Output of a DFT surrogate for materials that may not exist (not first-principles results):

[ML-r2SCAN meta-GGA] C₃Ca₂K₂O₉ [R3]: hole mass (in the ab plane) = 9.0 m_e
[ML-r2SCAN meta-GGA] LiSr3RhO6 [R-3c]: hole mass (in the ab plane) = 5.5 m_e
[ML-r2SCAN meta-GGA] palladium(II) fluoride (PdF₂) [P3₁21]: hole mass (in the ab plane) = 6.9 m_e
[ML-r²SCAN+rVV10] As₂CsGe₂Rb [P3m1]: hole mass (in the ab plane) = 0.98 m_e
[ML-r²SCAN+rVV10] BaBrCdSb [P4/nmm]: hole mass (in the ab plane) = 0.33 m_e
[ML-r²SCAN+rVV10] As₂CsKSn₂ [I4₁cd]: hole mass (in the ab plane) = 0.62 m_e
[ML-r²SCAN+rVV10] Hg₂NiSe₄Ti [I-4]: hole mass (in the ab plane) = 1.59 m_e
[ML-r²SCAN+rVV10] F₄LiO₂Re [P-42₁m]: hole mass (in the ab plane) = 22.1 m_e
[ML-r2SCAN meta-GGA] Ag₂Al₆Nb₆O₁₂S₁₁ [P6₃/m]: hole mass (in the ab plane) = 4.2 m_e
[ML-r2SCAN meta-GGA] Cr7BBr12 [R3]: hole mass (in the ab plane) = 21.0 m_e
[ML-r2SCAN meta-GGA] Na3Y3TeO8 [R-3m]: hole mass (in the ab plane) = 1.93 m_e
[ML-r²SCAN+U] Cr₄Mo₂O₉ [P-3c1]: hole mass (in the ab plane) = 6.2 m_e
[ML-r2SCAN meta-GGA] Ga₂Ho₁₂S₂₄Zn₃ [I-4m2]: hole mass (in the ab plane) = 1.61 m_e
[ML-r2SCAN meta-GGA] BeNiO₂ [I-42d]: hole mass (in the ab plane) = 2.89 m_e
[ML-r2SCAN meta-GGA] HfO₄Pt [I4₁/a]: hole mass (in the ab plane) = 3.01 m_e
[ML-r²SCAN+rVV10] FrS₂Sc [P6₃/mmc]: hole mass (in the ab plane) = 0.84 m_e
[ML-r2SCAN meta-GGA] SrCdOS [P63mc]: hole mass (in the ab plane) = 1.24 m_e
[ML-r2SCAN meta-GGA] LiAuN2 [P-6m2]: hole mass (in the ab plane) = 0.72 m_e
[ML-r2SCAN meta-GGA] CdGeRb₂Se₄ [I-42m]: hole mass (in the ab plane) = 1.24 m_e
[ML-r2SCAN meta-GGA] CaGa₂O₆S [R-3]: hole mass (in the ab plane) = 4.7 m_e
[ML-r²SCAN+rVV10] Ge₅Se₃Te₂ [R3m]: hole mass (in the ab plane) = 0.233 m_e
[ML-r2SCAN meta-GGA] MgSn(VO4)2 [P-3]: hole mass (in the ab plane) = 4.4 m_e
[ML-r2SCAN meta-GGA] Cl₆LaLi₂Na [R3]: hole mass (in the ab plane) = 7.9 m_e
[ML-r2SCAN meta-GGA] CuFO₂Sr₂ [R-3m]: hole mass (in the ab plane) = 16.6 m_e
[ML-r2SCAN meta-GGA] K2ScAg4BSb2S11 [I-42m]: hole mass (in the ab plane) = 1.09 m_e
[ML-r²SCAN+rVV10] OPoRa₂ [P4/nmm]: hole mass (in the ab plane) = 0.75 m_e
[ML-r2SCAN meta-GGA] B₂CdFKMn₂O₆ [P-31c]: hole mass (in the ab plane) = 5.7 m_e
[ML-r²SCAN+U] Cl₉CsMo₃ [P-31m]: hole mass (in the ab plane) = 7.7 m_e
[ML-r2SCAN meta-GGA] Rb2ScF5 [P4/mmm]: hole mass (in the ab plane) = 8.9 m_e
[ML-r2SCAN meta-GGA] Na4LaW4O16 [I41/a]: hole mass (in the ab plane) = 16.8 m_e
[ML-r²SCAN+U+rVV10] Cl₅MgRb₃ [I4/mcm]: hole mass (in the ab plane) = 4.2 m_e
[ML-r2SCAN meta-GGA] NbO₁₀PPa₂ [I-4]: hole mass (in the ab plane) = 3.3 m_e